Estimates for ideal, clean interfaces

Within ML-predicted r2SCAN+rVV10, NaCl-type terbium arsenide (100) deposited on cubic barium zirconate (110) (remark: this method failed a lab check: work of separation) is found to have a work of separation per unit area of 0.9 J m⁻². Within ML-predicted r2SCAN+rVV10, tetragonal barium tungstate (101) deposited on tetragonal strontium molybdate (001) is found to have a work of separation per unit area of 0.5 J m⁻². Within ML-predicted r2SCAN+rVV10, antiperovskite Ti3AlC(110) deposited on cubic LuPd(110) is found to have a work of separation per unit area of 3 J m⁻². Fm-3m LiF(100) on P4mm PbTiO3(100) was studied in ML-predicted r2SCAN+rVV10, where its work of separation per unit area equals 1.3 J m⁻². α-Ta(110) deposited on tetragonal digallium pentatelluride (100) was studied in ML-predicted r2SCAN+rVV10 (remark: this method failed a lab check: work of separation), where its work of separation per unit area equals 2.4 J m⁻². cubic Nb3Pt(111) deposited on hexagonal holmium(0001) was studied in ML-predicted r2SCAN+rVV10, where its work of separation per unit area equals 3.8 J m⁻². Within ML-predicted r2SCAN+rVV10, P6/mmm YSi2(10-10) on C2/m PaOBr3(10-1) (remark: this method failed a lab check: work of separation) is found to have a work of separation per unit area of 0.3 J m⁻². F-43m ZnS(100) on F-43m AlP(110) was studied in ML-predicted r2SCAN+rVV10, where its work of separation per unit area equals 1.3 J m⁻². Pmmn RuB2(001) on P6/mmm YCu5(10-10) was studied in ML-predicted r2SCAN+rVV10, where its work of separation per unit area equals 3.4 J m⁻². Within ML-predicted r2SCAN+rVV10, P63/mmc TiSe(10-10) on P63/mmc Co(0001) is found to have a work of separation per unit area of 2.6 J m⁻². Within ML-predicted r2SCAN+rVV10, cubic zirconium dodecaboride (110) deposited on orthorhombic Sr2SnS4(010) (remark: this method failed a lab check: work of separation) is found to have a work of separation per unit area of 1.2 J m⁻². R-3 BaSnF6(10-10) on Fm-3m MgS(100) was studied in ML-predicted r2SCAN+rVV10, where its work of separation per unit area equals 0.7 J m⁻². Within ML-predicted r2SCAN+rVV10, body-centered cubic vanadium(110) deposited on trigonal samarium oxysulfide (0001) (remark: this method failed a lab check: work of separation) is found to have a work of separation per unit area of 2.6 J m⁻². hexagonal cadmium(0001) deposited on orthorhombic silver selenate (001) was studied in ML-predicted r2SCAN+rVV10 (remark: this method failed a lab check: work of separation), where its work of separation per unit area equals 0.9 J m⁻². P63/mmc Ta4AlC3(0001) on P-3m1 Co2AlSi2(01-11) was studied in ML-predicted r2SCAN+rVV10, where its work of separation per unit area equals 4.4 J m⁻². B2 NdCd(100) deposited on cubic CoGa(110) was studied in ML-predicted r2SCAN+rVV10, where its work of separation per unit area equals 2.9 J m⁻². Within ML-predicted r2SCAN+rVV10, orthorhombic diniobium carbide (100) deposited on tetragonal BaAu2O4(100) (remark: this method failed a lab check: work of separation) is found to have a work of separation per unit area of 5.1 J m⁻². body-centered cubic niobium(110) deposited on rhombohedral NaInSe2(01-12) was studied in ML-predicted r2SCAN+rVV10 (remark: this method failed a lab check: work of separation), where its work of separation per unit area equals 2.1 J m⁻². the nickel(111)–silica(0001) (quartz type) interface was studied in ML-predicted r2SCAN+rVV10 (remark: this method failed a lab check: a work of adhesion's change between two substrates), where its interface separation energy equals 0.4 J m⁻². cubic ytterbium(100) deposited on orthorhombic RbO(011) was studied in ML-predicted r2SCAN+rVV10 (remark: this method failed a lab check: work of separation), where its work of separation per unit area equals 0.4 J m⁻². cubic calcium sulfide (100) deposited on cubic barium stannate (110) was studied in ML-predicted r2SCAN+rVV10, where its work of separation per unit area equals 0.9 J m⁻². orthorhombic Na2PtO2(010) deposited on cubic tin telluride (100) was studied in ML-predicted r2SCAN+rVV10, where its work of separation per unit area equals 0.7 J m⁻². P4/mmm FePt(100) on P4/mmm FePd(001) was studied in ML-predicted r2SCAN+rVV10, where its work of separation per unit area equals 5.5 J m⁻². P42/mnm ZnF2(100) on P-4m2 InGaSb2(100) [zincblende (110)] was studied in ML-predicted r2SCAN+rVV10, where its work of separation per unit area equals 0.4 J m⁻². cubic nickel monoaluminide (111) deposited on 1T-PtTe2(0001) was studied in ML-predicted r2SCAN+rVV10, where its work of separation per unit area equals 1.8 J m⁻². tetragonal Ti5Se4(100) deposited on hexagonal Ta2GaC(0001) was studied in ML-predicted r2SCAN+rVV10, where its work of separation per unit area equals 2.1 J m⁻². Within ML-predicted r2SCAN+rVV10, monoclinic Pt3Si(11-1) deposited on high-temperature barium metasilicate (001) (remark: this method failed a lab check: work of separation) is found to have a work of separation per unit area of 1.3 J m⁻². Within ML-predicted r2SCAN+rVV10, the magnesium(0001)–δ-MoN-structured molybdenum mononitride (10−10) interface (remark: this method has passed no lab check, and failed one on pairs that react) is found to have an interface separation energy of 2 J m⁻². Within ML-predicted r2SCAN+rVV10, the iridium(111)–rock salt-structured lithium fluoride (001) interface (remark: this method failed a lab check: a work of adhesion's change between two substrates) is found to have an interface separation energy of 0.5 J m⁻². trigonal nickel ditelluride (0001) deposited on orthorhombic hafnium pentatelluride (010) was studied in ML-predicted r2SCAN+rVV10, where its work of separation per unit area equals 0.3 J m⁻². Within ML-predicted r2SCAN+rVV10, body-centered cubic niobium(100) deposited on orthorhombic niobium monoboride (010) is found to have a work of separation per unit area of 6.5 J m⁻². tetragonal krypton difluoride (101) deposited on trigonal Hf2N2S(01-11) was studied in ML-predicted r2SCAN+rVV10, where its work of separation per unit area equals 1.8 J m⁻².